La7GeP5 (Cmcm) by ML-r2SCAN+rVV10 → ε″ (interband, 1.5 eV) 8.1
monoclinic Sr₆Te₄SeO (Pm) by ML-r2SCAN+rVV10 → rate of change of the band gap with pressure -47 meV/GPa
trigonal Ni₂ZrN₂ (P-3m1) by ML-r2SCAN+rVV10 → volume per atom 10.8 Å³ per atom
BaSrAl2Pt4 (P31m) by ML-DFT (r2SCAN) → ε″ (interband, 1.5 eV) 13.6
monoclinic ZrTeS (P2₁/m) by ML-hybrid DFT (HSE06) → predicted band gap including spin-orbit coupling 0.14 eV
cubic Sc₂MgSe₄ (Fd-3m) by ML-r2SCAN+rVV10 → highest zone-centre LO frequency 326 cm^-1
orthorhombic CaTe₂O₃F₄ (Pmn2₁) by ML-HSE06+D3 → magnetization M 0.000 μB/atom
orthorhombic Pd₈PtBi₂ (Immm) by ML-DFT (r2SCAN) → stiffness coefficient c12 135 GPa